Estimated by a model fitted to DFT

| formula | space group | system | theory | remark | transition level above valence band (-4/-5) [eV] |
|---|---|---|---|---|---|
| HfO2 | Pca21 | Si_O-Ta_Hf pair | surrogate HSE06 | shallow levels aren't counted | 5.67 |